Within ML-RPBE, the (112) surface of TaZn5Be2 (P4/mmm, #123) is found to have an Ead of S using RPBE of -2.14 eV.
The (10-10) surface of LiPd2PtB (P-62m, #189) was studied in ML-RPBE, where its RPBE Ead(OH) equals -0.63 eV.
The (110) surface of K2Na3B3 (P4/mmm) was studied in ML-RPBE, where its RPBE Ead(NH2) equals -0.41 eV.
The (210) surface of ErNi4Au (F-43m, #216) was studied in ML-BEEF-vdW, on RPBE's structures, where its E_ads(H) from BEEF-vdW equals -0.64 eV.
Within ML-RPBE, the (101) surface of Ba4NiSe3 (I4/mmm, #139) is found to have an Ead of H using RPBE of -0.40 eV.
Within ML-RPBE, the (310) surface of MnGa4 (Im-3m, #229) is found to have a RPBE Ead(NH) of 0.11 eV.
The (100) surface of Sr2ZnTeO6 (Fm-3m, #225) was studied in ML-RPBE, where its Ead of S using RPBE equals 0.20 eV.
The (021) surface of ZrIr3Ga2 (Fmm2) was studied in an ML model of the study of adsorption in HSE06 (starting from r2SCAN's structures), where its DFT-HSE06 adsorption energy of atomic oxygen equals -0.48 eV.
Within an ML model of the study of adsorption in HSE06+D4 (starting from r2SCAN's structures), the (001) surface of ZrNb2Sb (Cmcm, #63) is found to have an E_ads of CO (HSE06+D4) of -3.25 eV.
The (201) surface of LaCoAg3 (Cmmm) was studied in ML-r2SCAN, where its OH adsorption energy (r2SCAN) equals -1.59 eV.
The (100) surface of TlZr3Mg (Pm-3m, #221) was studied in ML-r2SCAN, where its E_ads(F) from r2SCAN equals -2.80 eV.
The (110) surface of Ra2In12Pd3Pt4 (I4/mcm, #140) was studied in an ML model of the study of adsorption in HSE06+D4 (starting from r2SCAN's structures), where its hydrogen adsorption energy E_ads at the HSE06-D4 level equals -0.39 eV.